Neural-network predictions for materials that may not exist (not calculations).

| formula | theory | remark | E-modulus [GPa] |
|---|---|---|---|
| amorphous Si70W12H18 at 2.235 g/cm³ | ML-r2SCAN+rVV10 | a learned potential made the glass | 110 |
| amorphous Ge64Ti22B14 oxide | ML-r2SCAN+rVV10 | a learned potential made the glass | 47.8 |
| As₇₆Se₂₄ glass | ML-r2SCAN+rVV10 | a learned potential made the glass | 22.2 |
| amorphous Fe74P8W9Ta9 | ML-r²SCAN | a learned potential made the glass; the modulus is about 15% above a fully relaxed glass's | 155 |
| amorphous Ti51Cu49 oxide | ML-r2SCAN+rVV10 | a learned potential made the glass | 103 |
| amorphous Al59Y35Hf6 oxide | ML-r2SCAN+rVV10 | a learned potential made the glass | 129 |
| Si₀.₈₇La₀.₁₃OxNy glass (N/(N+O) = 0.13) | ML-r2SCAN+rVV10 | a learned potential made the glass | 82 |
| Ba₀.₈₄Zr₀.₀₉Sn₀.₀₇O₁.₁₆ glass | ML-r2SCAN+rVV10 | a learned potential made the glass | 43.0 |